Neural-network predictions for possibly hypothetical materials

Q: What does ML-r²SCAN give for Cs3KLi4Se3SO16 (P21/c)?
A: The hydrostatic bulk modulus is 28 GPa.

Q: What does ML-r²SCAN+rVV10 give for ordered Ba0.5Sr0.5Ag2GeTe3S (P21)?
A: The hydrostatic bulk modulus is 34 GPa.

Q: What does ML-r²SCAN+rVV10 give for Er6CoTe2 (P-62m)?
A: The hydrostatic bulk modulus is 66 GPa.

Q: What does ML-r²SCAN+rVV10 give for In5O5(OH)Cl4 (P21/m)?
A: The hydrostatic bulk modulus is 49 GPa.

Q: What does ML-r²SCAN+rVV10 give for ErAg5Se5O (R3m)?
A: The hydrostatic bulk modulus is 59 GPa.

Q: What does ML-r²SCAN give for Zn2FeCoNi2RhW (P4/nmm)?
A: The hydrostatic bulk modulus is 199 GPa.

Task: estimate the ML-r²SCAN+U result for CaAg3Rh4O12 (Im-3).
Answer: hydrostatic bulk modulus 207 GPa

Q: What does ML-r²SCAN give for K4BeB3Cl3F12 (P3m1)?
A: The hydrostatic bulk modulus is 19 GPa.